ML estimates (not first-principles results).

Calculations on Mg3ZnS4 [P-43m] with ML-r2SCAN, quasi-harmonic to first order yield a r2SCAN-calculated average linear thermal expansivity at T = 300 K of 5.8 ppm/K.
With ML-r²SCAN, we obtain for Ti6PdAuO5 [P1] an orientation-averaged linear expansion coefficient α(300 K) of 8.6 ppm/K.
Calculations on LaBiO2 [P-1] with ML-r²SCAN yield an orientation-averaged linear expansion coefficient α(300 K) of 9.0 ppm/K.
Calculations on tricalcium phosphate [R-3m] with ML-r2SCAN, quasi-harmonic to first order yield a r2SCAN-calculated average linear thermal expansivity at T = 300 K of 16.2 ppm/K.
Calculations on La8GaFeCoSi [P-1] with ML-r²SCAN yield an orientation-averaged linear expansion coefficient α(300 K) of 10.3 ppm/K.
Calculations on MoCu4Si3 [P4/mmm] with ML-r2SCAN, quasi-harmonic to first order yield a r2SCAN-calculated average linear thermal expansivity at T = 300 K of 13.5 ppm/K.
Calculations on KAlS2 [I4/mcm] with ML-r2SCAN, quasi-harmonic to first order yield a r2SCAN-calculated average linear thermal expansivity at T = 300 K of 25.6 ppm/K.
Calculations on gamma-magnesium orthogermanate with ML-r²SCAN yield an orientation-averaged linear expansion coefficient α(300 K) of 6.7 ppm/K.
With ML-r2SCAN, quasi-harmonic to first order, we obtain for Zn3ZrS5 [Pnma] a r2SCAN-calculated average linear thermal expansivity at T = 300 K of 8.8 ppm/K.
Calculations on ZnLaMgRuO6 [Pc] with ML-r2SCAN, quasi-harmonic to first order yield a r2SCAN-calculated average linear thermal expansivity at T = 300 K of 8.6 ppm/K.
Calculations on Sr2MoO5 [I-43m] with ML-r²SCAN yield an orientation-averaged linear expansion coefficient α(300 K) of 11.7 ppm/K.
Calculations on Hf6Mg10Si5Sb11 [P4/mmm] with ML-r2SCAN, quasi-harmonic to first order yield a r2SCAN-calculated average linear thermal expansivity at T = 300 K of 12.5 ppm/K.
With ML-r2SCAN, quasi-harmonic to first order, we obtain for Al2ZrO5 [Pmmn] a r2SCAN-calculated average linear thermal expansivity at T = 300 K of 7.6 ppm/K.
With ML-r2SCAN, quasi-harmonic to first order, we obtain for Mo3Cu [Pm-3n] a r2SCAN-calculated average linear thermal expansivity at T = 300 K of 6.7 ppm/K.
With ML-r²SCAN, we obtain for distrontium cuprate [Immm] an orientation-averaged linear expansion coefficient α(300 K) of 12.3 ppm/K.
With ML-r2SCAN, quasi-harmonic to first order, we obtain for Sc6V10Cu6Si6B9 [P-1] a r2SCAN-calculated average linear thermal expansivity at T = 300 K of 8.2 ppm/K.